Estimates for ideal, clean interfaces

CdO (100) with a Rh (111) overlayer / ML-predicted r2SCAN+rVV10 (remark: this method failed a lab check: work of separation) / ideal work of separation: 1.7 J/m^2
fcc Co (100) with a PtTe₂ (0001) overlayer / ML-predicted r2SCAN+rVV10 / ideal work of separation: 1.8 J/m^2
Lu₂WO₆ (001) with a Ca₂Si (011) overlayer / ML-predicted r2SCAN+rVV10 / ideal work of separation: 1.8 J/m^2
Ta₂N (112̄1̄) with a Th (100) overlayer / ML-predicted r2SCAN+rVV10 / ideal work of separation: 3 J/m^2
Ti (0001) bonded to Al-terminated V₂AlC (0001) / ML-predicted r2SCAN+rVV10 (remark: this method has passed no lab check, and failed one on pairs that react) / ideal work of separation: 4.2 J/m^2
VB (001) with a TiSe₂ (0001) overlayer / ML-predicted r2SCAN+rVV10 / ideal work of separation: 1.4 J/m^2
cubic C (100) with a WSi₂ (001) overlayer / ML-predicted r2SCAN+rVV10 (remark: this method failed a lab check: work of separation) / ideal work of separation: 3 J/m^2
Sr₂Si (100) with a TaBO₄ (110) overlayer / ML-predicted r2SCAN+rVV10 / ideal work of separation: 1 J/m^2
P4/mbm Nb3Si2(100) on Fddd TiGe2(111) / ML-predicted r2SCAN+rVV10 / ideal work of separation: 3.3 J/m^2
Ac (110) with a tetragonal YSi₂ (103) overlayer / ML-predicted r2SCAN+rVV10 / ideal work of separation: 1.7 J/m^2
Hf₅Si₃ (0001) with a Co₂MnAl (111) overlayer / ML-predicted r2SCAN+rVV10 / ideal work of separation: 4.3 J/m^2
hexagonal MoTe₂ (0001) with a ZrW₂ (111) overlayer / ML-predicted r2SCAN+rVV10 (remark: this method failed a lab check: work of separation) / ideal work of separation: 1.7 J/m^2